* YScS3 (space group R3c), Cl on S's site: ML-DFT-HSE06 (remark: further charges may be stable) transition level below conduction band (+1/0) 0.07 eV